crystal & theory & electron injection barrier [eV] \\
\hline
rock salt-structured MgO(110)–AgMg(110) interface & ML-r2SCAN+rVV10 with HSE06 band edges & 2.7 \\
Sb(0001) on Li3PO4(010) (lithiophosphate structure) & ML-r2SCAN+rVV10 with HSE06 band edges & 5.0 \\
pseudobrookite-structured Ta$_{3}$N$_{5}$(110)–Ni(001) interface & ML-r2SCAN+rVV10 with HSE06 band edges & 0.5 \\
rhombohedral trifluoride-structured AlF$_{3}$(01$\bar{1}$2)–In(101) interface & ML-r2SCAN+rVV10 with HSE06 band edges & 1.4 \\
TiO$_{2}$(101) (anatase type)–Os(0001) interface & ML-r2SCAN+rVV10 with HSE06 band edges & 0.3 \\
In(101) on Ga2O3(11−20) (corundum structure) & ML-r2SCAN+rVV10 with HSE06 band edges & 0.3 \\
orthorhombic perovskite-structured LaInO$_{3}$(001)–Mo(110) interface & ML-r2SCAN+rVV10 with HSE06 band edges & 0.8 \\
Cr(110) on MgCO3(10−14) (calcite structure) & ML-r2SCAN+rVV10 with HSE06 band edges & 2.3 \\